Approximate values: calculated results with some random noise added.

If you need the barrier to long-range migration in three dimensions for N-vacancy-assisted migration of N-site C in zinc-blende boron nitride (neutral), approximate HSE06 gives 7.53 eV.
For the (-/0) acceptor level above the valence band for In on Si's site next to Zn on Si's site in diamond cubic Si (Fd-3m), the approximate HSE06 value is 0.34 eV.
Approximate r²SCAN predicts the ΔG_seg at grain boundaries for the Na impurity in Pt at T = 550 K to be about -0.45 eV.
This section concerns a ZrRu (100) contact on In2O3 (100) (remark: this method failed a lab check: a barrier's change between two metals on one substrate), whose Schottky barrier Φp in approximate r2SCAN+rVV10 with HSE06 band edges is 3.3 eV.
The entry for the F interstitial at the interface between Si0.75Ge0.25 and the Si(001) substrate (1.69×10¹⁴ per cm²) (remark: the alloy is an ordered stand-in) records the approximate r²SCAN transfer energy from bulk Si to bulk Si0.75Ge0.25 as -0.10 eV.
Approximate r2SCAN+rVV10 interface separation energy for P6/mmm LaCu2(10-11) on I4/mmm In(101): 2.4 J/m2.
Turning to the F–vacancy complex (FO–VO) in tetragonal ZrSiO4 (zirconium orthosilicate) (I4_1/amd, tetragonal), the approximate HSE06 (2-/-) double acceptor level above the valence band amounts to 6.21 eV.
The short answer is that the approximate HSE06 + SOC ΔΦBn for the Ga-on-Si substitution with 4 Ti and 3 Si neighbours in the film of the a-Ti0.50Si0.50-on-Si contact (site 1, sample 3) is about 0.11 eV.
The short answer is that the approximate r²SCAN grain boundary segregation energy per defect for the B-doped Rh Σ13(510) GB (B_i at site 3 + B_Rh at the tight site) is about -1.20 eV.
Approximate r²SCAN upper-bound estimate of the three-dimensional migration energy barrier for Ag_i migration in wurtzite zinc(II) oxide (+1 charge state): 0.50 eV.
Estimated segregation energy ΔE_seg vs. bulk for the B-for-Si substitution in layer 2 of a-Ti0.50Si0.50/Si interface sample 16 (site 2, NN: 1 Ti + 3 Si) (approximate r2SCAN (VASP, relaxed, k points: 4)): -0.75 eV.
